Estimated by a model fitted to DFT

1. wurtzite AlN, complex of silicon on the nitrogen site and an extra, interstitial nitrogen atom: ML-HSE06 (remark: shallow levels aren't counted) E_C − ε(0/-1) 1.89 eV
2. cubic Sc2O3 (Ia-3), Mg substituting for Sc beside Hf on the Sc site: estimated HSE06 (remark: shallow levels aren't counted) charge transition level (0/-2) below the conduction band minimum 0.24 eV
3. β-Ga2O3 (C2/m), 1NN complex of one O atom in an interstitial position with C at a site normally held by O: ML-HSE06 (remark: shallow levels aren't counted) 0/-2 transition level relative to the CBM (downward) 0.39 eV
4. cubic Y2O3, Sn_Y substitution beside a Hf_Y substitution: ML-estimated HSE06 (remark: shallow levels aren't counted) transition level below conduction band (+2/0) 1.96 eV
5. α-SnO (P4/nmm), nearest-neighbor pair of substitutional Sn on the O sublattice and substitutional C on the O sublattice: ML-HSE06 (remark: shallow levels aren't counted) +4/+2 thermodynamic level below the CBM 0.4 eV
6. zinc-blende InP (F-43m), C on P's site next to F on P's site: estimated HSE06 (remark: shallow levels aren't counted) transition level below conduction band (+1/0) 0.14 eV
7. zinc-blende AlAs, C at a site normally held by Al and the Fe interstitial on neighbouring sites: ML-estimated HSE06 (remark: shallow levels aren't counted) transition level below conduction band (0/-1) 0.45 eV
8. 4H-SiC, single Te atom replacing Si and the F_C substitutional defect side by side: ML-predicted HSE06 (remark: shallow levels aren't counted) ε(0/-1) measured down from the conduction band edge 0.24 eV
9. monoclinic ZrO2, nitrogen in place of one oxygen atom next to tin in place of one zirconium atom: surrogate HSE06 (remark: shallow levels aren't counted) +3/+2 thermodynamic level below the CBM 3.51 eV
10. diamond, S_C-Co_i complex: surrogate HSE06 (remark: shallow levels aren't counted) distance of the +2/+1 level below the conduction band 3.78 eV
11. cuprite Cu2O, In_Cu substitutional defect adjacent to substitutional Ge on the Cu site: ML-predicted HSE06 (remark: shallow levels aren't counted) distance of the 0/-1 level below the conduction band 0.12 eV
12. wurtzite BeO (P63mc), Mg_Be substitutional defect immediately neighbouring the Li-on-Be substitution: ML-predicted HSE06 (remark: shallow levels aren't counted) 0/-1 thermodynamic level below the CBM 8.27 eV
13. hafnon, HfSiO4, nearest-neighbour pair of substitutional Si on the Hf site and Mg on the Hf sublattice: ML-predicted HSE06 (remark: shallow levels aren't counted) depth of the +2/+1 level below the CBM 6.93 eV
14. CaF2 (Fm-3m), nearest-neighbour configuration of Li on the Ca sublattice and Mo on the Ca sublattice: estimated HSE06 (remark: shallow levels aren't counted) energy of the +2/+1 transition below the conduction band bottom 8.78 eV
15. 2H-WSe2 (P63/mmc), O_Se-O_i complex: surrogate HSE06 (remark: shallow levels aren't counted) 0/-2 thermodynamic level below the CBM 0.19 eV
16. MgO (Fm-3m), substitutional Mn on the Mg site next to Sn on the Mg sublattice: estimated HSE06 (remark: shallow levels aren't counted) 0/-1 thermodynamic level below the CBM 1.01 eV
17. o-HfO2 (Pca21), 1NN complex of an extra Mn atom between lattice sites with an extra Be atom between lattice sites: estimated HSE06 (remark: shallow levels aren't counted) distance of the -4/-5 level below the conduction band 0.13 eV
18. bixbyite In2O3, nearest-neighbor pair of a vacant indium site and zinc at an indium site: ML-predicted HSE06 (remark: shallow levels aren't counted) E_C − ε(-1/-4) 0.02 eV
19. α-Al2O3, Si_Al-W_Al pair: estimated HSE06 (remark: shallow levels aren't counted) charge transition level (-2/-3) below the conduction band minimum 0.49 eV
20. rutile GeO2 (P42/mnm), nearest-neighbour pair of one Ca atom in place of a host Ge atom and a vacancy on the Ge sublattice: estimated HSE06 (remark: shallow levels aren't counted) 0/-1 transition level relative to the CBM (downward) 2.17 eV
21. zinc-blende GaAs, one Cl atom in an interstitial position and Sn occupying one Ga site on neighbouring sites: ML-HSE06 (remark: shallow levels aren't counted) +2/0 thermodynamic level below the CBM 1.01 eV
22. wurtzite ZnO, Ni_Zn-S_O pair: ML-predicted HSE06 (remark: shallow levels aren't counted) transition level below conduction band (+2/+1) 2.31 eV
23. rhombohedral LaAlO3, Ti at an Al site beside substitutional Ba on the La sublattice: ML-predicted HSE06 (remark: shallow levels aren't counted) CBM-referenced depth of ε(0/-1) 1.14 eV
24. wurtzite GaN, Mn_i interstitial beside an extra, interstitial Be atom: ML-HSE06 (remark: shallow levels aren't counted) E_C − ε(+1/0) 0.17 eV
25. zinc-blende SiGe, Be_Ge-Zn_Ge pair, an ordered alloy: ML-estimated HSE06 (remark: shallow levels aren't counted) depth of the -1/-2 level below the CBM 1.03 eV
26. rutile SnO2 (P42/mnm), substitutional Re on the Sn site immediately neighbouring Cl at a site normally held by O: ML-estimated HSE06 (remark: shallow levels aren't counted) E_C − ε(+2/+1) 0.02 eV
27. bulk 2H-MoS2, Ca substituting for Mo next to P at a S site: ML-estimated HSE06 (remark: shallow levels aren't counted) transition level below conduction band (0/-1) 1.08 eV
28. diamond cubic Si (Fd-3m), Ag_Si-Bi_Si pair: ML-HSE06 (remark: shallow levels aren't counted) transition level below conduction band (0/-1) 0.4 eV
29. hexagonal La2O3, C_O substitution paired with substitutional Nb on the La sublattice: ML-estimated HSE06 (remark: shallow levels aren't counted) +8/+6 thermodynamic level below the CBM 3.19 eV